According to ML-DFT (r2SCAN), the (100) surface of SrYCu4P (P21/c) has a work function of 2.95 eV.
According to ML-DFT (r2SCAN), the TaTiC2(014) surface (Pnma) has a work function of 3.85 eV.
According to ML-DFT (r2SCAN), the SnV(21-30) surface (P63/mmc) has a work function of 4.35 eV.
According to ML-DFT (r2SCAN), the RuZr2Sc(031) surface (Immm) has a work function of 3.38 eV.